Approximate values: calculated results with some random noise added.

If you need the segregation energy from bulk In0.5Al0.5P for the In0.5Al0.5P/In0.5Ga0.5P(001) heterostructure with an interfacial P atom replaced by As (1.55·10¹⁴ at./cm²), approximate r2SCAN gives about -0.08 eV.
According to approximate r2SCAN, the segregation energy from bulk Al0.5Ga0.5As for H_i at the Al0.5Ga0.5As/GaAs(001) heterointerface (1.56·10¹⁴ at./cm²) equals 0.02 eV.
The predicted segregation energy from bulk Si0.5Ge0.5 for substitutional Sn on Ge or Si sites at the Si0.5Ge0.5/Si(111) interface (0.65·10¹⁴ at./cm²) (remark: the alloy is an ordered stand-in), using approximate r2SCAN, is 0.00 eV.
For the segregation energy from bulk In0.5Al0.5P of Zn substituting for Al, Ga or In at the In0.5Al0.5P/In0.5Ga0.5P(001) interface (1.55·10¹⁴ at./cm²), approximate r2SCAN yields about -0.13 eV.
Entry for S in place of Ge or Si at the interface of Si0.75Ge0.25 on Si(001) (1.69×10¹⁴ per cm²) (remark: the alloy is an ordered stand-in): approximate r2SCAN segregation energy from bulk Si0.75Ge0.25 = 0.01 eV.
With exchange and correlation described by approximate r2SCAN, the segregation energy from bulk In0.5Ga0.5As for Sn substituting for Al, Ga or In at the In0.5Al0.5As/In0.5Ga0.5As(001) interface (1.44·10¹⁴ at./cm²) is about -0.02 eV.
For a system consisting of interstitial lithium at the interface of GaAs grown on (110)-oriented germanium (1.46·10¹⁴ at./cm²), the approximate r2SCAN segregation energy from bulk GaAs is -0.06 eV.
With exchange and correlation described by approximate r2SCAN, the segregation energy from bulk GaAs for Sn incorporated on Al or Ga sites at the Al0.5Ga0.5As/GaAs(001) heterojunction interface (1.56·10¹⁴ at./cm²) is about 0.0 eV.
